At the ML-r2SCAN with HSE06 band edges level, the YIr/diamond (100) interface (remark: this method failed a lab check) shows an electron injection barrier of 4.46 eV.
According to ML-r2SCAN with HSE06 band edges, Nb3Pt on GaN(000-1) (remark: this method failed a lab check) has an electron injection barrier of 0.92 eV.